Q: What does ML-r²SCAN with hybrid band edges give for the Zr0.8Ta0.2O2.1–4H-SiC interface (remark: a learned potential made the glass; this method failed a lab check)?
A: The conduction band discontinuity ΔEc (positive if higher in Zr0.8Ta0.2O2.1) is 0.3 eV.

Q: What does ML-r²SCAN with hybrid band edges give for the GaTaO4–4H-SiC interface (remark: a learned potential made the glass; this method failed a lab check)?
A: The conduction band discontinuity ΔEc (positive if higher in GaTaO4) is 0.4 eV.

Task: estimate the ML-r²SCAN with hybrid band edges result for the Al0.8Dy0.2O1.5–monolayer WSe2 interface (remark: a learned potential made the glass; this method failed a lab check; 4f levels left out).
Answer: conduction band discontinuity ΔEc (positive if higher in Al0.8Dy0.2O1.5) 1.7 eV

Task: estimate the ML-r²SCAN with hybrid band edges result for amorphous Al0.8Ta0.2O1.7 on GaN (remark: a learned potential made the glass; this method failed a lab check).
Answer: conduction band discontinuity ΔEc (positive if higher in Al0.8Ta0.2O1.7) 2.4 eV